Estimated by a model fitted to DFT

Compound	Method	Remark	W_sep [J m⁻²]
film of NiGe(101) (Pnma) on Sb2TeSe2(0001) (R3m)	ML-predicted r²SCAN+rVV10	this method failed a lab check: work of separation	1